- orthorhombic Th-Ag compound ThAg (space group Cmcm, orthorhombic): ML-DFT (r2SCAN) bulk modulus K 79 GPa
- trigonal barium cadmium sulfide (BaCd2S3) (space group P-3m1, trigonal), temperature: 300 K: ML-DFT (r2SCAN) lattice thermal conductivity κl in the absence of isotopic disorder 1.16 W m-1 K-1
- tetragonal Ti-Rh-Pd compound Ti2RhPd9 (space group P4/mmm, tetragonal), (1 0 0) facet: ML-DFT-PBEsol work function φ 4.78 eV
- amorphous Te67Ge17In11Si5 oxide: ML-r²SCAN with HSE06's shift (remark: a learned potential made the glass; this method failed a lab check) predicted optical band gap Eg from the Tauc plot 3.73 eV
- P63/mmc Os(0001) on P63/mmc MnAs(10-11): ML-r²SCAN+rVV10 (remark: this method failed a lab check) work of separation W_sep 3.27 J/m2
- monoclinic SrHfMg2V8S19 (space group P21, monoclinic): ML-DFT (r2SCAN) bulk modulus K 45.5 GPa
- monoclinic barium lutetium ruthenium oxide (Ba2LuRuO6) (space group C2/m, monoclinic): ML-r²SCAN, with HSE06's ε∞ static k value 25.8
- hexagonal lanthanum nickel gallium selenide (La3NiGaSe7) (space group P63, hexagonal): ML-DFT (r2SCAN) electron band mass 6.4 mₑ
- amorphous Hf32.9Ge3.7O44.4N19: ML-r²SCAN with HSE06's shift (remark: a learned potential made the glass; this method failed a lab check) predicted optical band gap Eg from the Tauc plot 3.68 eV
- cubic Ba2SmMgTaO7 (space group Fm-3m, cubic): ML-DFT (r2SCAN) electronic dielectric constant 4.16
- monoclinic cesium yttrium hafnium oxide (CsYHf2O6) (space group P2/m, monoclinic): ML-hybrid DFT (HSE06) electronic dielectric constant 3.25
- YZr4Fe2Ag2Ir (space group I4/mmm): ML-DFT (r2SCAN) ωp 3.18 eV